# Approximate values from a learned model for materials that may not exist (not simulated directly)

NaMoCoIrO6 (P21, no. 4) by ML-r2SCAN+U and HSE06 → highest thickness coupling coefficient k_t² 1.45 %